Rough figures, taken from calculations and perturbed at random

Compound & Symmetry & Case & Theory & Remark & Result \\
\hline
OZn & - & Mn_i migration, q=+2, unpaired electrons: 5 & approximate r2SCAN meta-GGA & - & 3D migration barrier 1.07 eV \\
hexagonal La2O3 & #164 & Ni_i migration, q=+2, unpaired electrons: 2 & approximate r2SCAN meta-GGA & The lowest form's or the saddle's largest moves, in the smaller cell and then in HSE06, add up to over 0.8 Å, so HSE06's value is less sure & migration energy for two-dimensional diffusion in the (0 0 1) plane 1.3 eV \\
monoclinic HfO2 & #14 & complex of substitutional silicon on the hafnium site and substitutional nitrogen on the oxygen site & approximate HSE06 hybrid DFT & - & binding energy (positive means attraction) for (N_O–Si_Hf)′ from N_O′ + Si_Hf^{×} 0.57 eV \\
hafnon (HfO4Si) & - & complex of a silicon-on-hafnium antisite and substitutional nitrogen on the oxygen site & approximate HSE06 hybrid DFT & - & binding energy (positive means attraction) for (N_O–Si_Hf)^{•} from N_O^{•} + Si_Hf^{×} 0.84 eV \\
2H-WS2 & P63/mmc & vacancy of W next to a vacancy of W & approximate HSE06 hybrid DFT & - & binding energy (positive means attraction) for EF at the VBM 2.38 eV \\
diamond-cubic C & #227 & N_i migration, q=0, unpaired electrons: 1 & approximate r2SCAN meta-GGA & - & 3D migration barrier 1.95 eV \\
HfO4Zr & #7 & complex of a missing oxygen atom and substitutional tungsten on the hafnium site, an ordered alloy & approximate HSE06 hybrid DFT & - & binding energy (positive means attraction) for (W_Hf–v_O)^{•••} from W_Hf^{•} + v_O^{••} 0.12 eV \\
anatase O2Ti & - & complex of substitutional niobium on the titanium site and substitutional magnesium on the titanium site & approximate HSE06 hybrid DFT & the host may rearrange around Mg_Ti–Nb_Ti(+1) & binding energy (positive means attraction) for (Mg_Ti–Nb_Ti)^{•} from Mg_Ti^{×} + Nb_Ti^{•} 0.62 eV \\
monoclinic ZrO2 & P21/c & Ge on Zr's site next to a vacancy of O & approximate HSE06 hybrid DFT & - & (2+/0) transition level above the valence band 3.04 eV \\
zincblende GeSi & - & complex of a fluorine interstitial defect and a fluorine interstitial defect, an ordered alloy & approximate HSE06 hybrid DFT & F_i–F_i(0) can rearrange into a lower defect; F_i(+1) can rearrange into a lower defect; F_i can rearrange into a lower defect & binding energy (positive means attraction) for EF at the VBM 0.57 eV \\
4H-CSi & - & complex of substitutional oxygen on the carbon site and substitutional nitrogen on the carbon site & approximate HSE06 hybrid DFT & - & (2+/+) double donor level above the valence band 1.51 eV \\
low quartz (O2Si) & - & complex of substitutional phosphorus on the silicon site and substitutional magnesium on the silicon site & approximate HSE06 hybrid DFT & - & binding energy (positive means attraction) for (Mg_Si–P_Si)′ from Mg_Si′′ + P_Si^{•} 2.64 eV \\